Values estimated by a neural network for known or invented materials.

ML-r²SCAN run on RhZn5 intermetallic in Cmmm finished: states at the Fermi level = 0.301 per eV per atom